Machine-learning estimates, not calculations

monoclinic hafnium(IV) oxide (space group P21/c), silver incorporated on the hafnium sublattice paired with magnesium incorporated on the hafnium sublattice / surrogate hybrid DFT (HSE06) / complex binding energy for Ag_Hf^0 + Mg_Hf^+ ⇌ (Ag_Hf–Mg_Hf)^+ (positive = bound): 0.86 eV